Estimated by a model fitted to DFT

Within surrogate HSE06, the Fe_Si-Cl_i complex in diamond cubic Si (remark: shallow levels aren't counted) is found to have a +1/0 charge-state transition energy above the VBM of 1.02 eV.